Neural-network predictions (not simulated directly).

ML-r²SCAN+rVV10 shifted to the HSE06 gap run on Li2SrUCl8 (space group Cmmm) finished: c-axis refractive index at 589 nm = 1.72